{"compound": "Ti6MnTe2", "space_group": "P-62m", "method": "ML-DFT-r2SCAN", "solar energy absorption of an opaque layer [%]": 43}